# Properties predicted by machine learning for materials that may not exist

We ran ML-r2SCAN meta-GGA on Eu<sub>2</sub>GeO<sub>4</sub>(SiO<sub>3</sub>) (space group P-1, #2) and found that its predicted band gap is 0.29 eV.